Estimated by a model fitted to DFT

According to estimated r2SCAN+rVV10, I41/amd WB(112) on P63/mmc PtSb(10-11) has a work of interfacial separation of 2.65 J m⁻².
According to estimated r2SCAN+rVV10, a hexagonal Ti (0001)/cubic RbH (110) junction (remark: this method failed a lab check: work of separation) has a work of interfacial separation of 1.3 J m⁻².
At the estimated r2SCAN+rVV10 level, a tetragonal Ni$_{2}$B (211)/rhombohedral SbI$_{3}$ (10$\bar{1}$1) junction (remark: this method failed a lab check: work of separation) shows a work of interfacial separation of 1.63 J m⁻².
According to estimated r2SCAN+rVV10, a cubic LaMg$_{2}$ (111)/fcc Ac (111) junction has a work of interfacial separation of 1.57 J m⁻².